ML estimates for known or invented materials:

ML-HSE06 run on Cs₂PbSnTe₄ (space group P-1) finished: predicted band gap = 1.68 eV
ML-HSE06 run on Ta₇Sb₂O (space group I4/mmm) finished: predicted band gap = 0.00 eV
ML-HSE06 run on Mn₂CoSb₆As₆Pd (space group I-4) finished: predicted band gap = 0.00 eV
ML-HSE06 run on RhSnF7 (space group Pnna) finished: predicted band gap = 3.52 eV
ML-HSE06 run on Sc₄In₂O₉ (space group Cm) finished: predicted band gap = 4.83 eV
ML-HSE06 run on Cr₃Co₄SnAu₃S₁₄ (space group F-43m) finished: predicted band gap = 0.00 eV
ML-HSE06 run on LiTl2AlF6 (space group Fm-3m) finished: predicted band gap = 5.51 eV
ML-HSE06 run on AlSV2O6 (space group Ibca) finished: predicted band gap = 1.71 eV
ML-DD-r2SCANH with spin-orbit coupling run on Ca₃In₂P₄ (space group C2/c) finished: predicted band gap = 1.95 eV
ML-HSE06 run on K2YbSi4O10F (space group P21/m) finished: predicted band gap = 5.41 eV
ML-HSE06 run on RbLuO₂ (space group R-3m) finished: predicted band gap = 5.03 eV
ML-G0W0 with spin-orbit coupling run on Rb4Au3Br (space group Im-3m) finished: predicted band gap = 2.19 eV
ML-HSE06 run on MgRh₂Ge₂ (space group I4/mmm) finished: predicted band gap = 0.00 eV
ML-HSE06 run on Si₄CS₃O (space group P-1) finished: predicted band gap = 2.60 eV
ML-HSE06 run on Mg5Gd3Mn3Ti5O24 (space group P1) finished: predicted band gap = 2.58 eV
ML-HSE06 run on Bi₁₂CeO₂₀ (space group R3) finished: predicted band gap = 3.15 eV
ML-HSE06+D3 run on ordered InTaCl₀.₅Br₀.₅ (space group P3m1) finished: predicted band gap = 0.00 eV
ML-HSE06 run on SiSn2Mo2WC3O18 (space group P42nm) finished: predicted band gap = 2.57 eV
ML-HSE06 run on Cs₄MnSb₂Cl₁₂ (space group R-3m) finished: predicted band gap = 3.29 eV
ML-HSE06 run on RbInBr₂ (space group R-3m) finished: predicted band gap = 3.35 eV
ML-HSE06 run on BaSr3Cu2Co2O12 (space group Cmm2) finished: predicted band gap = 0.00 eV
ML-HSE06 run on Sb₂Pd₃Se₈ (space group Pbam) finished: predicted band gap = 1.02 eV
ML-HSE06 run on ordered SrMg₀.₅Cd₀.₅Ti₂O₆ (space group R3m) finished: predicted band gap = 3.78 eV
ML-G0W0 with spin-orbit coupling run on CsSc₃Zr₂N₆ (space group P6₃/mmc) finished: predicted band gap = 1.71 eV